Surrogate-model predictions

ML-estimated HSE06 predicts that a complex of a vacancy on the Al sublattice and the V_Al defect at nearest-neighbour separation in α-Al2O3 in R-3c (remark: shallow levels aren't counted) has a transition level above valence band (-1/-2) of 1.82 eV.
surrogate HSE06 gives Si occupying one C site directly beside the C vacancy in 4H-SiC (remark: shallow levels aren't counted) an energy of the 0/-1 transition above the valence band top of 2.55 eV.
surrogate HSE06 predicts that Ti on Mo's site next to Y on Mo's site in bulk 2H-MoS2 has an energy released by the reaction Ti_Mo(-2) + Y_Mo(-1) → Ti_Mo–Y_Mo(-3) of -0.64 eV.
surrogate r2SCAN predicts that the Ni_Ga–V_Ga complex [-2] in zinc-blende GaAs has a hopping barrier for long-range diffusion of 2.01 eV.
ML-estimated HSE06 gives interstitial Be next to interstitial Be in wurtzite GaN a defect-pair binding energy for Be_i(+2) + Be_i(+2) + 2 e⁻ → Be_i–Be_i(+2) of -0.2 eV.
ML-HSE06 gives Zr at a site normally held by La immediately neighbouring a single N atom replacing O in rhombohedral LaAlO3 a complex binding energy for total charge -1 of 0.29 eV.
surrogate HSE06 predicts that a complex of the K_i defect and Hf on the Ge sublattice at nearest-neighbour separation in α-quartz GeO2 in P3121 (remark: shallow levels aren't counted) has a ε(+1/-1) above the valence band maximum of 4.81 eV.
ML-r2SCAN gives Se in interstitial configuration in charge state +4 in In2O3 (bixbyite) a migration energy of 1.63 eV.